ML-r²SCAN with HSE06 band edges predicts that substitutional Cl on the O site in Y₃AlO₆ in Cmc2₁ (under the most favorable growth conditions for the defect) (remark: further charges may be stable) has an E_form (E_F at midgap) of 1.0 eV.